These calculated values have been blurred a little, so none is exact

A nearest-neighbor pair of a chlorine atom occupying a carbon site and aluminum replacing a silicon atom in 4H-SiC was studied in approximate HSE06, where its thermodynamic charge transition level (-1/-2) from the valence band equals 2.78 eV.

A single Ti atom replacing Mo and a single S vacancy side by side in 2H-MoS2 was studied in approximate HSE06, where its binding energy (positive if they attract) (Ti_Mo(0) + v_S(0) → Ti_Mo–v_S(0)) equals 0.52 eV.

A complex of La on the Al sublattice and Si occupying one Al site at nearest-neighbour separation in α-Al2O3 was studied in approximate HSE06 (remark: some electrons of La_Al–Si_Al(-3) may be the host's own; some electrons of Si_Al(-3) may be the host's own), where its pair binding energy at total charge -3 equals 1.31 eV.

Within approximate HSE06, a complex of Y replacing a Hf atom and a Li_i interstitial in baddeleyite-type HfO2 is found to have a charge-conserving binding energy for Y_Hf(-1) + Li_i(+1) → Y_Hf–Li_i(0) of -0.21 eV.

Within approximate HSE06, a complex of W replacing a Hf atom and an O_i interstitial in HfZrO4 (Pc) (an ordered alloy) (remark: W_Hf–O_i(-5) may not be converged; some electrons of W_Hf–O_i(-5) may be the host's own) is found to have a ε(-2/-5) − E_V of 4.78 eV.

A complex of Au substituting for Si and S at a Si site in diamond cubic Si (Fd-3m) was studied in approximate HSE06 (remark: at or just beyond a band edge in HSE06), where its thermodynamic charge transition level (+2/+1) from the valence band equals 0.08 eV.

Tantalum migration by the interstitial mechanism in TiO2 (P42/mnm) (rutile, charge +5) was studied in approximate r2SCAN (remark: r2SCAN's barrier changed by -0.34 eV from the smaller supercell to the larger, so it may not be converged in the cell's size; In r2SCAN another form that isn't compact lies up to 0.2 eV below the one that the barrier counts from), where its migration barrier (within the (0 0 1) plane) equals 0.84 eV.

A complex of the V_O defect and a single Ca atom replacing Ga at nearest-neighbour separation in β-Ga2O3 was studied in approximate HSE06, where its energy of the +1/-1 transition below the conduction band bottom equals 1.22 eV.